{"formula": "DyBiO3", "sg": "R3m", "case": "neutral O vacancy, O-rich", "xc": "ML-HSE06+D3", "formation energy [eV]": 4.21}
{"formula": "thallium antimony sulfide", "sg": "P4/mmm", "case": "V_S^0, S-rich", "xc": "ML-r2SCAN+rVV10", "formation energy [eV]": 1.10}
{"formula": "PtTi35Bi36 intermetallic", "sg": "P4/mmm", "case": "V_Bi^0, Bi-rich", "xc": "ML-DFT-r2SCAN", "formation energy [eV]": 0.93}
{"formula": "Na2SrTa2O7", "sg": "I4/mmm", "case": "neutral O vacancy, O-rich", "xc": "ML-DFT-r2SCAN", "formation energy [eV]": 5.63}
{"formula": "Pt2InBi2 intermetallic", "sg": "P21/m", "case": "V_Bi^0, Bi-rich", "xc": "ML-DFT-r2SCAN", "formation energy [eV]": 1.27}
{"formula": "YMoC2", "sg": "R-3m", "case": "neutral C vacancy, C-rich", "xc": "ML-DFT-r2SCAN", "formation energy [eV]": -0.27}
{"formula": "Cs2Y4Te7 (cesium yttrium telluride)", "sg": "P21/m", "case": "V_Te^0, Te-rich", "xc": "ML-r2SCAN+rVV10", "formation energy [eV]": 3.76}
{"formula": "Ba2Fe3Ni2Ge3 (barium iron nickel germanide)", "sg": "F-43m", "case": "V_Ba^0, Ba-rich", "xc": "ML-DFT-r2SCAN", "formation energy [eV]": 1.58}
{"formula": "MnScHf2Cl4 (manganese scandium hafnium chloride)", "sg": "P4/mmm", "case": "V_Cl^0, Cl-rich", "xc": "ML-DFT-r2SCAN", "formation energy [eV]": 3.65}
{"formula": "CaCuMgVSe4", "sg": "Cmc21", "case": "neutral Se vacancy, Se-rich", "xc": "ML-r2SCAN+rVV10", "formation energy [eV]": 2.79}
{"formula": "GdNi5Si3 (gadolinium nickel silicide)", "sg": "Pnma", "case": "V_Ni^0, Ni-rich", "xc": "ML-DFT-r2SCAN", "formation energy [eV]": 1.49}
{"formula": "CaTi3N4 (calcium titanium nitride)", "sg": "Cmmm", "case": "V_Ca^0, Ca-rich", "xc": "ML-DFT-r2SCAN", "formation energy [eV]": 2.08}
{"formula": "La2PdMg3 intermetallic", "sg": "Pmm2", "case": "V_Pd^0, Pd-rich", "xc": "ML-DFT-r2SCAN", "formation energy [eV]": 1.97}
{"formula": "ZrSi2O6", "sg": "C2/c", "case": "neutral O vacancy, O-rich", "xc": "ML-DFT-r2SCAN", "formation energy [eV]": 5.83}
{"formula": "Ni3P2O8", "sg": "Cmce", "case": "V_O^0, O-rich", "xc": "ML-DFT-r2SCAN", "formation energy [eV]": 4.76}
{"formula": "Sc4C3N", "sg": "Fmm2", "case": "V_C^0, C-rich", "xc": "ML-DFT-r2SCAN", "formation energy [eV]": 0.59}